Predictions of a model fitted to DFT for materials that may not exist (not first-principles results):

formula; symmetry; case; functional; remark; result
As3Pd3C2; R3; -; ML-r2SCAN; -; predicted E_gap 0.00 eV
Hf; P63/mmc, hexagonal; gallium dissolved at low concentration; ML-r2SCAN; -; solution energy relative to the elemental solute -0.61 eV
CsLuO2; R-3m, rhombohedral; -; ML-HSE06; -; clamped-ion dielectric permittivity ε(∞) 3.70
BaAs2F12; P-1, triclinic; vacancy on the fluorine sublattice; ML-r2SCAN+rVV10 with HSE06 band edges; further charges may be stable; (0/-1) thermodynamic transition level above the valence band edge 5.22 eV
Y4Sc2Rh12O27; P-3c1, trigonal; -; ML-r2SCAN; -; m_h* 6.2 m_0
LaCuOSe (101) [P4/nmm]/HfSe3 (001) [P21/m] junction, coincidence cell 2; -; -; ML-r2SCAN+rVV10; this method failed a lab check; interfacial work of separation 0.55 J/m^2
(1 0 1) KCa4H3(GaH4)6 surface; P-4, tetragonal; -; ML-r2SCAN; -; surface energy σ 0.24 J/m^2
Nb4Hf3N; Imma; -; ML-r2SCAN; -; formation energy per atom -0.44 eV atom⁻¹
SbCuTe2; R3m, rhombohedral; -; ML-PBEsol; -; bulk modulus B 54 GPa
Rb2WNO2F7; P63/mmc, hexagonal; -; ML-r2SCAN; without LO-TO splitting; maximum zone-center phonon frequency (no LO-TO splitting) 1604 1/cm
Ca5Cu2S5; R-3, rhombohedral; -; ML-r2SCAN+rVV10; -; shear modulus μ 41.0 GPa
RbRa2BiO5; Immm, orthorhombic; barium incorporated on the rubidium sublattice, growth conditions giving the lowest defect formation energy; ML-r2SCAN with HSE06 band edges; further charges may be stable; defect formation energy with E_F halfway between the VBM and CBM -0.17 eV
Rb2BaTe4; P21/c, monoclinic; -; ML-r2SCAN; -; electronic part of the relative permittivity at the r²SCAN level 5.81
Cu2Pr2Te3O; C2, monoclinic; magnesium incorporated on the praseodymium sublattice; ML-HSE06; "further charges may be stable; 4f levels left out"; (0/-1) thermodynamic transition level above the valence band edge 0.01 eV
Ce6Tm3Ga2Si12Rh18; P-6m2, hexagonal; -; ML-r2SCAN; -; bulk modulus B 156 GPa
ZrNiSn; F-43m; Al on Sn's site; ML-HSE06; further charges may be stable; (+1/0) thermodynamic transition level above the valence band edge 0.01 eV
(0 1 0) KAlO2 surface; C2/c, monoclinic; -; an ML model of the study of adsorption in HSE06+D4 (starting from r2SCAN+rVV10's structures); -; HSE06-D4 adsorption energy of CO -0.38 eV
(1 3 1) CuC6F5 surface; Cmcm, orthorhombic; from the bulk band edges; ML-r2SCAN+rVV10; -; E_vac − E_VBM 6.30 eV
InOF; F-43m; -; ML-r2SCAN; -; static dielectric constant 10.3
Cu2O (111) [Pn-3m]/InSb (100) [F-43m] interface; -; -; ML-r2SCAN+rVV10 with HSE06 band edges; -; valence-band offset (Cu2O minus InSb) -0.87 eV
HfRu/β-Ga2O3 (100) stack; -; -; ML-r2SCAN with HSE06 band edges; this method failed a lab check; Schottky barrier to the conduction band 0.14 eV
Ba0.5Sr0.5TiO3/LaScO3 heterojunction, pseudomorphic on CaZrO3(001); -; -; an ML model of a dielectric-dependent hybrid + spin-orbit coupling; this method failed a lab check; valence-band offset (Ba0.5Sr0.5TiO3 minus LaScO3) 0.34 eV
(10-14) Cr2AsS surface; R-3m, rhombohedral; -; ML-PBEsol; -; WF 4.42 eV
monolayer α-In2Se3 (tetrahedral In down) on Mg(0001); -; -; ML-r2SCAN+rVV10; -; rigid work of separation 1.00 J/m^2